At the ML-r²SCAN+rVV10 with HSE06 band edges level, the KH(110) (Fm-3m)/ZnO(0001)B (P63mc) heterojunction, fit 2 shows a band offset VBM(KH) − VBM(ZnO) of 0.3 eV.

At the ML-r²SCAN+rVV10 with HSE06 band edges level, the MgB7(001) (Imma)/KErTe2(10-14) (R-3m) heterojunction (remark: 4f levels left out) shows a band offset VBM(MgB7) − VBM(KErTe2) of -0.3 eV.

At the ML-r²SCAN+rVV10 with HSE06 band edges level, P-4m2 InGaP2(100) [zincblende (110)] on I-42d AgInSe2(101) shows a band offset VBM(InGaP2) − VBM(AgInSe2) of 0.2 eV.

At the ML-r²SCAN+rVV10 with HSE06 band edges level, the ZnSe(110) (F-43m)/Cu2ZnGeS4(110) (I-42m) heterojunction shows a band offset VBM(ZnSe) − VBM(Cu2ZnGeS4) of -0.1 eV.

According to ML-r²SCAN+rVV10 with HSE06 band edges, the K2S(111) (Fm-3m)/Y2Te3(0001) (R-3m) heterojunction has a band offset VBM(K2S) − VBM(Y2Te3) of 0.7 eV.

At the ML-r²SCAN+rVV10 with HSE06 band edges level, the HfS3(001) (P21/m)/Lu2O3(110) (Ia-3) heterojunction shows a band offset VBM(HfS3) − VBM(Lu2O3) of -0.5 eV.

At the ML-r²SCAN+rVV10 with HSE06 band edges level, the Au2O3(010) (Fdd2)/LiZnP(110) (F-43m) heterojunction shows a band offset VBM(Au2O3) − VBM(LiZnP) of -1.1 eV.

According to ML-r²SCAN+rVV10 with HSE06 band edges, the MgGeP2(100) (I-42d)/Rb2Se3(010) (Cmc21) heterojunction has a band offset VBM(MgGeP2) − VBM(Rb2Se3) of 0.4 eV.

According to ML-r²SCAN+rVV10 with HSE06 band edges, the PbSe(100) (Fm-3m)/BaSnO3(110) (Pm-3m) heterojunction has a band offset VBM(PbSe) − VBM(BaSnO3) of 2.9 eV.

According to ML-r²SCAN+rVV10 with HSE06 band edges, C2/m AlNbO4(110) on Pnma GeSe(001) has a band offset VBM(AlNbO4) − VBM(GeSe) of -3.2 eV.

At the ML-r²SCAN+rVV10 with HSE06 band edges level, the GaSe(0001) (P-6m2)/Cu2O(111) (Pn-3m) heterojunction shows a band offset VBM(GaSe) − VBM(Cu2O) of -0.5 eV.

According to ML-r²SCAN+rVV10 with HSE06 band edges, the SnF4(001) (I4/mmm)/GaP(110) (F-43m) heterojunction has a band offset VBM(SnF4) − VBM(GaP) of -5.1 eV.